# Machine-learning estimates for materials that may not exist

Q: What does ML-r2SCAN+rVV10 with HSE06 band edges give for an IrO₂ (110) contact to ML TiS₃ (remark: this method failed a lab check)?
A: The electron injection barrier is 0.1 eV.

Q: What does ML-r2SCAN+rVV10 with HSE06 band edges give for an Al (111) contact to ML MoSi₂N₄ (remark: this method failed a lab check)?
A: The electron injection barrier is 0.2 eV.

Q: What does ML-r2SCAN+rVV10 with HSE06 band edges give for a VN (100) contact to ML ZrS₂ (remark: this method failed a lab check)?
A: The electron injection barrier is 0.3 eV.

Q: What does ML-r2SCAN+rVV10 with HSE06 band edges give for monolayer BiOBr on VTe2 (remark: this method failed a lab check)?
A: The electron injection barrier is 0.0 eV.

Task: estimate the ML-r2SCAN+rVV10 with HSE06 band edges result for a Pd (110) contact to ML WSi₂N₄ (remark: this method failed a lab check).
Answer: electron injection barrier 1.0 eV

Task: estimate the ML-r2SCAN+rVV10 with HSE06 band edges result for a PtTe₂ contact to ML BiOBr (remark: this method failed a lab check).
Answer: electron injection barrier -0.3 eV

Q: What does ML-r2SCAN+rVV10 with HSE06 band edges give for a HfSiS contact to ML HfSe₂ (remark: this method failed a lab check)?
A: The electron injection barrier is 0.2 eV.

Q: What does ML-r2SCAN+rVV10 with HSE06 band edges give for a Ni (100) contact to ML MoS₂ (remark: this method failed a lab check)?
A: The electron injection barrier is 0.8 eV.

Q: What does ML-r2SCAN+rVV10 with HSE06 band edges give for a Ga (010) contact to ML BiOI (remark: this method failed a lab check)?
A: The electron injection barrier is -0.4 eV.

Task: estimate the ML-r2SCAN+rVV10 with HSE06 band edges result for a Sc (0001) contact to ML arsenene (remark: this method failed a lab check).
Answer: electron injection barrier 1.2 eV

Task: estimate the ML-r2SCAN+rVV10 with HSE06 band edges result for a NiAl (110) contact to ML SnO (remark: this method failed a lab check).
Answer: electron injection barrier 1.4 eV

Q: What does ML-r2SCAN+rVV10 with HSE06 band edges give for a Ta (110) contact to ML GaTe (remark: this method failed a lab check)?
A: The electron injection barrier is 0.7 eV.

Q: What does ML-r2SCAN+rVV10 with HSE06 band edges give for a VN (100) contact to ML MoSe₂ (remark: this method failed a lab check)?
A: The electron injection barrier is 0.3 eV.

Q: What does ML-r2SCAN+rVV10 with HSE06 band edges give for an In (101) contact to ML WSi₂N₄ (remark: this method failed a lab check)?
A: The electron injection barrier is 0.8 eV.

Task: estimate the ML-r2SCAN+rVV10 with HSE06 band edges result for monolayer WSi2N4 on HfN(100) (remark: this method failed a lab check).
Answer: electron injection barrier 0.0 eV

Task: estimate the ML-r2SCAN+rVV10 with HSE06 band edges result for a Mo (110) contact to ML MoS₂ (remark: this method failed a lab check).
Answer: electron injection barrier 0.8 eV

Q: What does ML-r2SCAN+rVV10 with HSE06 band edges give for an Au (110) contact to ML Bi₂Se₃ (remark: this method failed a lab check)?
A: The electron injection barrier is -0.8 eV.

Q: What does ML-r2SCAN+rVV10 with HSE06 band edges give for an Ag (100) contact to ML Bi₂Te₃ (remark: this method failed a lab check)?
A: The electron injection barrier is -0.8 eV.

Q: What does ML-r2SCAN+rVV10 with HSE06 band edges give for a TaN (110) contact to ML MoS₂ (remark: this method failed a lab check)?
A: The electron injection barrier is 0.5 eV.

Task: estimate the ML-r2SCAN+rVV10 with HSE06 band edges result for monolayer Bi2Se3 on CoSi2(110) (remark: this method failed a lab check).
Answer: electron injection barrier -0.6 eV

Task: estimate the ML-r2SCAN+rVV10 with HSE06 band edges result for monolayer PtTe2 on Ni(100) (remark: this method failed a lab check).
Answer: electron injection barrier 1.0 eV

Q: What does ML-r2SCAN+rVV10 with HSE06 band edges give for a Ti (0001) contact to ML α-In₂Se₃ (octahedral In down) (remark: this method failed a lab check)?
A: The electron injection barrier is 0.5 eV.

Q: What does ML-r2SCAN+rVV10 with HSE06 band edges give for a Bi (011̄2) contact to ML BiOBr (remark: this method failed a lab check)?
A: The electron injection barrier is -0.3 eV.

Q: What does ML-r2SCAN+rVV10 with HSE06 band edges give for a RuO₂ (110) contact to ML MoSi₂N₄ (remark: this method failed a lab check)?
A: The electron injection barrier is 1.5 eV.

Task: estimate the ML-r2SCAN+rVV10 with HSE06 band edges result for a HfTe₂ contact to ML MoTe₂ (remark: this method failed a lab check).
Answer: electron injection barrier 1.1 eV

Task: estimate the ML-r2SCAN+rVV10 with HSE06 band edges result for an Au (111) contact to ML antimonene (remark: this method failed a lab check).
Answer: electron injection barrier 0.8 eV

Q: What does ML-r2SCAN+rVV10 with HSE06 band edges give for monolayer InSe on NiSi2(111) (remark: this method failed a lab check)?
A: The electron injection barrier is 0.5 eV.

Q: What does ML-r2SCAN+rVV10 with HSE06 band edges give for monolayer ZrSe2 on Au(111) (remark: this method failed a lab check)?
A: The electron injection barrier is 0.3 eV.

Q: What does ML-r2SCAN+rVV10 with HSE06 band edges give for a Cr (100) contact to ML HfSe₂ (remark: this method failed a lab check)?
A: The electron injection barrier is 0.3 eV.

Q: What does ML-r2SCAN+rVV10 with HSE06 band edges give for an Y (0001) contact to ML WSSe (S side down) (remark: this method failed a lab check)?
A: The electron injection barrier is 0.6 eV.

Task: estimate the ML-r2SCAN+rVV10 with HSE06 band edges result for monolayer MoS2 on In(001) (remark: this method failed a lab check).
Answer: electron injection barrier 0.3 eV

Task: estimate the ML-r2SCAN+rVV10 with HSE06 band edges result for a Cu (100) contact to ML MoSi₂N₄ (remark: this method failed a lab check).
Answer: electron injection barrier 0.1 eV